# Learned estimates of DFT results for materials that may not exist (not first-principles results)

I-42m NiSi3P4(102) on P-43m Cu3TaSe4(110) | ML-r2SCAN+rVV10 with HSE06 band edges | valence offset (film less substrate) 0.61 eV
In<sub>0.3125</sub>Al<sub>0.6875</sub>As/In<sub>0.5</sub>Al<sub>0.5</sub>As, (001) orientation, at the in-plane lattice constant of In<sub>0.6875</sub>Al<sub>0.3125</sub>As | ML-HSE06+SOC (remark: this method failed a lab check) | hole barrier from the first layer into the second 0.00 eV
CuBSeS (space group Cc), (130) surface | ML-r2SCAN+rVV10 | ionization potential 5.28 eV
gallium(III) nitride (space group P6<sub>3</sub>mc, hexagonal), substitutional Si on the Ga site (SiGa) | ML-HSE06 (remark: further charges may be stable) | transition level above valence band (+1/0) 3.19 eV
glassy Ge<sub>40</sub>P<sub>13</sub>Se<sub>19</sub>Te<sub>28</sub> | ML-r2SCAN+rVV10 (remark: a learned potential made the glass) | density 4.90 g/cm³
V3(PO4)2 (space group Cmce) | ML-r2SCAN | static dielectric constant 6.8
CuZn(110) bonded to KMgF<sub>3</sub>(110) | ML-r2SCAN+rVV10 with HSE06 band edges | electron barrier 3.46 eV
glassy B<sub>22</sub>La<sub>6</sub>N<sub>72</sub> | ML-r2SCAN (remark: a learned potential made the glass) | formation energy -0.87 eV/atom
rhenium (space group P6<sub>3</sub>/mmc, hexagonal), dilute solid solution of iridium | ML-r2SCAN | heat of solution from its element -0.68 eV
Nb<sub>4</sub>O<sub>5</sub>(100)/tetragonal PbTiO<sub>3</sub>(100) | ML-r2SCAN+rVV10 with HSE06 band edges (remark: this method failed a lab check) | electron barrier 0.41 eV
amorphous ZrO<sub>2</sub> covered by Ca<sub>3</sub>Ti | ML-r2SCAN (remark: a learned potential made the glass; this method failed a lab check) | effective work function 3.55 eV
Hg1 Li2 Pb1(211) slab (space group Fm-3m, cubic) | ML-r2SCAN | work function 3.63 eV
Sc<sub>2</sub>C(0001) with a Li(110) overlayer | ML-r2SCAN+rVV10 (remark: this method failed a lab check) | work of separation 1.50 J/m²
In1 Pt5 Se2 (space group I4/mmm, tetragonal) | ML-r2SCAN+rVV10 | shear modulus 37.4 GPa
Pd(100)/α-In<sub>2</sub>Se<sub>3</sub> monolayer (tetrahedral In down) | ML-r2SCAN+rVV10 | unrelaxed work of separation 1.85 J/m²
Hf1 O26 Sc1 Sr9 Ti9 (space group P4/mmm, tetragonal) | ML-r2SCAN | bulk modulus 172 GPa
As2 Ca1 Si1 (space group I-42d, tetragonal), substitutional Ge on the As site (GeAs) | ML-r2SCAN+rVV10 with HSE06 band edges (remark: further charges may be stable) | transition level above valence band (0/-1) 0.44 eV
Pd<sub>2</sub>As/β-Ga<sub>2</sub>O<sub>3</sub>(100) | ML-r2SCAN | interface energy 1.52 J/m²
Al<sub>0.375</sub>Ga<sub>0.625</sub>As/In<sub>0.25</sub>Al<sub>0.75</sub>As<sub>0.6875</sub>Sb<sub>0.3125</sub>, (001) orientation, at the in-plane lattice constant of Al<sub>0.875</sub>Ga<sub>0.125</sub>Sb | ML-HSE06+SOC (remark: this method failed a lab check) | electron barrier from the first layer into the second 0.54 eV
La2Co2Ag (space group C2/c) | ML-r2SCAN | shear modulus 17.6 GPa
C3 Mo2 Sc1 Y1 (space group Cm, monoclinic) | ML-r2SCAN | plasma frequency 2.70 eV
Au2 Ge1 Sb1 (space group P4/mmm, tetragonal) | ML-r2SCAN | predicted band gap 0.00 eV
Co1 O7 P2 Pt1 (space group C2, monoclinic) | ML-r2SCAN+U | hole mass 6.8 m_e
As2 Ge1 O7(10-11) slab (space group R-3c, rhombohedral) | ML-r2SCAN | ionization potential 8.20 eV